{"formula": "Ce2Sc6AlGe7", "sg": "P2/m", "xc": "ML-r2SCAN", "formation energy [eV per atom]": -0.86}
{"formula": "monoclinic Er₂TiS₅", "sg": "C2/c", "case": "(201̄) face", "xc": "ML-r2SCAN+rVV10", "remark": "4f levels left out", "ionization energy [eV]": 6.35}
{"formula": "tetragonal TiHgAu₂", "sg": "P4/mmm", "case": "(110) face", "xc": "ML-r2SCAN", "surface energy [J/m²]": 0.95}
{"formula": "orthorhombic Na₂CdGeS₄", "sg": "Pmn2₁", "case": "temperature: 300 K", "xc": "ML-r2SCAN", "isotopically pure lattice thermal conductivity [W/(m K)]": 1.75}
{"formula": "ZrNi₂Ga/InGaAs₂(001) Schottky contact", "xc": "ML-r2SCAN", "interface energy [J/m²]": 0.30}
{"formula": "orthorhombic LaB₂", "sg": "Cmmm", "case": "(101) face", "xc": "ML-r2SCAN+rVV10", "work function [eV]": 2.57}
{"formula": "tetragonal Bi₂O₂Te", "sg": "I4/mmm", "case": "Znᵢ center", "xc": "an ML model of the study of a defect (r2SCAN, against HSE06's band edges)", "remark": "further charges may be stable", "defect's formation energy in mid-gap, under the growth that favours it [eV]": 2.09}
{"formula": "WSe₂(0001) (P6₃/mmc)/InGaP₂(100) (P4̄m2) [zincblende (110)] stack", "xc": "ML-r2SCAN+rVV10 with HSE06 band edges", "valence offset (film less substrate) [eV]": 0.27}
{"formula": "Li5Ni6O9", "sg": "P1", "xc": "ML-HSE06", "electronic permittivity": 5.20}
{"formula": "monoclinic AgNiFeHfO₅", "sg": "P2", "xc": "ML-r2SCAN+U", "hole mass [m_e]": 3.3}
{"formula": "glassy (Bi₂O₃)₀.₅₇₈(SnO₂)₀.₂₇₆(Li₂O)₀.₁₄₇", "xc": "ML-r2SCAN+rVV10", "remark": "a learned potential made the glass", "Young's modulus [GPa]": 50.8}
{"formula": "ScNi₂(100) (Fd3̄m) contact to Ca₂Si(100) (Pnma)", "xc": "ML-r2SCAN+rVV10 with HSE06 band edges", "remark": "this method failed a lab check", "electron barrier [eV]": 0.23}